Crystal, Symmetry, Functional, Remark, Result
CeIr2, Fd-3m, ML-r2SCAN, -, E_f -0.84 eV per atom
Ti5Te4/CdTe(001) interface, -, ML-r²SCAN with HSE06 band edges, this method failed a lab check, E_c − E_F at the interface 0.38 eV